Estimates, from a fitted model

Columns: ML-estimated band gap [eV]; ML-estimated Young modulus [GPa]; ML-estimated total thermal conductivity [W/(m K)]; ML-estimated heat of formation [eV/atom]
K3Li3Zn3In4S12 = 3.22, 42, 1.8, -1.13
DyCo2BiO6 = 1.21, 190, 2.4, -1.94
Sb8S11I2 = 1.64, 34, 0.9, -0.29
Pr3BSe3O3 = 1.98, 80, 1.8, -2.72
P0.56Si0.44 = 1.36, 110, 12, -0.23
K3Zr2Cu3S7 = 1.62, 60, 1.1, -1.35
LiTa3Bi3.75La0.25O12 = 3.54, 130, 1.2, -2.27
Sr3In2(PO4)4 = 4.35, 100, 1.9, -2.81
Ti0.98Cr0.02O2 [No. 136] = 3.03, 290, 6.5, -3.25
Na2Cd(SiS3)2 = 3.26, 35, 1.2, -1.04
Na8GeTe6 [No. 31] = 1.71, 21, 0.8, -0.88
ordered ZnTe0.75Se0.25 = 2.16, 66, 5.8, -0.66
Sr0.19Ca0.81TiO3 = 3.30, 260, 3.2, -3.46
CoBi2O4 = 2.20, 67, 1.9, -1.28
Gd4Se3O4 = 1.81, 100, 3.0, -3.00
Cd3AsS4Br = 2.54, 42, 0.78, -0.61
Rb2AgBr3 = 3.91, 19, 0.53, -1.53
La2SnGeS6 = 2.15, 61, 0.8, -1.48
TlCe1.8In0.2AgSe4 = 1.34, 53, 0.69, -1.40
KHf0.6W1.4O6 = 3.66, 100, 2.3, -2.61
Li2VH3O5 [No. 14] = 3.72, 52, 2.1, -1.85
CdSnAsP = 0.72, 69, 4.5, -0.17
Cu1.66Co0.34O = 2.22, 40, 3.4, -0.69
NaLa0.8Pr0.2S2 = 3.26, 64, 1.6, -2.05
Tl4Sn0.85Pb0.15Te3 [I4/mcm] = 0.24, 41, 0.48, -0.29
NiC2(ON)2 = 3.43, 66, 5.6, -0.49
S0.5Te1.5Ge = 0.88, 30, 1.6, -0.19
FeMn(GeO3)2 = 2.68, 120, 3.7, -1.89
ZrCdAg2S4 = 2.03, 41, 0.67, -0.85
Rb2SnBr5.44I0.56 = 2.26, 16, 0.47, -1.38
KGeLa3O7 = 5.00, 120, 1.7, -3.17
Na2In2SnS6 = 2.65, 30, 1.4, -0.90